PtSn₂ on a 6H-SiC(0001̄) substrate by ML-r2SCAN with HSE06 band edges (remark: this method failed a lab check) -> n-type Schottky barrier height 1.13 eV
Yb on a H-terminated diamond(001) substrate by ML-r2SCAN with HSE06 band edges (remark: this method failed a lab check) -> n-type Schottky barrier height 3.64 eV
NiP on ZnO(0001) by ML-r2SCAN with HSE06 band edges (remark: this method failed a lab check) -> n-type Schottky barrier height -0.08 eV
Hf on an AlN(0001̄) substrate by ML-r2SCAN with HSE06 band edges (remark: this method failed a lab check) -> n-type Schottky barrier height 0.82 eV
NbS on an AlGaN₂(0001) substrate by ML-r2SCAN with HSE06 band edges (remark: this method failed a lab check) -> n-type Schottky barrier height 0.73 eV
V₃Ir on a Si(111) substrate, with interfacial Be by ML-r2SCAN with HSE06 band edges (remark: this method failed a lab check) -> n-type Schottky barrier height 0.56 eV
Ta₅B₆ on an InAs(001) substrate by ML-r2SCAN with HSE06 band edges (remark: this method failed a lab check) -> n-type Schottky barrier height -0.32 eV
YB2 on diamond(111) by ML-r2SCAN with HSE06 band edges (remark: this method failed a lab check) -> n-type Schottky barrier height 4.23 eV
Hf₃Rh₅ on a Ge(111) substrate by ML-r2SCAN with HSE06 band edges (remark: this method failed a lab check) -> n-type Schottky barrier height 0.59 eV
TiIr on a F-terminated diamond(110) substrate by ML-r2SCAN with HSE06 band edges (remark: this method failed a lab check) -> n-type Schottky barrier height 0.93 eV
HfNi₂Ga on a CdS(101̄0) substrate by ML-r2SCAN with HSE06 band edges (remark: this method failed a lab check) -> n-type Schottky barrier height 0.09 eV
LaS on an O-terminated diamond(111) substrate by ML-r2SCAN with HSE06 band edges (remark: this method failed a lab check) -> n-type Schottky barrier height 3.97 eV
TiOs on Si(001), with segregated Sn by ML-r2SCAN with HSE06 band edges (remark: this method failed a lab check) -> n-type Schottky barrier height 0.34 eV
HfGa3 on BP(110) by ML-r2SCAN with HSE06 band edges (remark: this method failed a lab check) -> n-type Schottky barrier height 1.33 eV
ScRe₂ on a GaN(101̄0) substrate by ML-r2SCAN with HSE06 band edges (remark: this method failed a lab check) -> n-type Schottky barrier height 0.91 eV
VGe₂ on a ZnS(001) substrate by ML-r2SCAN with HSE06 band edges (remark: this method failed a lab check) -> n-type Schottky barrier height 1.28 eV
Zr₅Pb₃ on an InAlP₂(001) substrate by ML-r2SCAN with HSE06 band edges (remark: this method failed a lab check) -> n-type Schottky barrier height 0.96 eV
Nb₃Sn on a β-Ga₂O₃(2̄01) substrate by ML-r2SCAN with HSE06 band edges (remark: this method failed a lab check) -> n-type Schottky barrier height -0.01 eV
Pd2Si on β-Ga2O3(001) by ML-r2SCAN with HSE06 band edges (remark: this method failed a lab check) -> n-type Schottky barrier height 0.65 eV
Nb₃Ga₂ on a c-BN(110) substrate by ML-r2SCAN with HSE06 band edges (remark: this method failed a lab check) -> n-type Schottky barrier height 2.99 eV
VRh₃ on a N-terminated diamond(001) substrate by ML-r2SCAN with HSE06 band edges (remark: this method failed a lab check) -> n-type Schottky barrier height 3.24 eV
Nb₃Te on an AlAs(001) substrate by ML-r2SCAN with HSE06 band edges (remark: this method failed a lab check) -> n-type Schottky barrier height 0.85 eV
CuGa2 on CdS(0001) by ML-r2SCAN with HSE06 band edges (remark: this method failed a lab check) -> n-type Schottky barrier height 0.22 eV
Pt₅Ga₃ on a Si(110) substrate, with interfacial N by ML-r2SCAN with HSE06 band edges (remark: this method failed a lab check) -> n-type Schottky barrier height 0.71 eV